Machine-learning estimates, not calculations

Q: What does surrogate r²SCAN+rVV10 give for the rhombohedral RbTbSe2(10-11)/hexagonal ZnO(10-10) interface?
A: The work per unit area to separate the interface into two free surfaces is 0.6 J m-2.